# Output of a DFT surrogate for known or invented materials (not simulated directly)

With ML-HSE06 with spin–orbit coupling, we obtain for an AlAs/In0.3125Al0.6875As0.6875P0.3125 heterostructure grown on In0.4375Al0.5625P(001) (remark: this method failed a lab check) an electron barrier from the first layer into the second of 0.1 eV.
With ML-HSE06 with spin–orbit coupling, we obtain for a ZnS0.1875Se0.25Te0.5625/InAs0.25P0.75 heterostructure grown on InP(110) (remark: this method failed a lab check) an electron barrier from the first layer into the second of -0.7 eV.
With ML-HSE06 with spin–orbit coupling, we obtain for an In0.9375Ga0.0625Sb/MgTe heterostructure grown on InSb(110) (remark: this method failed a lab check) an electron barrier from the first layer into the second of 1.4 eV.
Calculations on a Zn0.375Cd0.625Se/In0.3125Ga0.6875P heterostructure grown on InP(001) with ML-HSE06 with spin–orbit coupling (remark: this method failed a lab check) yield an electron barrier from the first layer into the second of 0.4 eV.